Estimated by a model fitted to DFT

estimated r2SCAN+rVV10 gives ThIr₅(101̄0)/NbRh₃(100) a work per unit area to separate the interface into two free surfaces of 5.11 J m-2.

estimated r2SCAN+rVV10 gives Y₂C₃(100)/TiSi₂(010) [Cmcm] a work per unit area to separate the interface into two free surfaces of 2.73 J m-2.

estimated r2SCAN+rVV10 gives LiAlSi(110)/tetragonal GeO₂(110) a work per unit area to separate the interface into two free surfaces of 1.31 J m-2.

estimated r2SCAN+rVV10 gives I4/mmm ZrH2(112) on P4/mmm Ca3BN3(110) (remark: this method failed a lab check: work of separation) a work per unit area to separate the interface into two free surfaces of 1.49 J m-2.

estimated r2SCAN+rVV10 gives LuPd(111)/AlAs(111)A (remark: this method failed a lab check: work of separation) a work per unit area to separate the interface into two free surfaces of 2.14 J m-2.

estimated r2SCAN+rVV10 predicts that Fm-3m Co2MnGe(110) on P-6m2 MoC(10-10) has a work per unit area to separate the interface into two free surfaces of 4.33 J m-2.

estimated r2SCAN+rVV10 gives Pt₂Si(100)/RbLuS₂(101̄4) (remark: this method failed a lab check: work of separation) a work per unit area to separate the interface into two free surfaces of 0.94 J m-2.

estimated r2SCAN+rVV10 predicts that Pd₄Se(100)/ZnGeP₂(100) (remark: this method failed a lab check: work of separation) has a work per unit area to separate the interface into two free surfaces of 3.11 J m-2.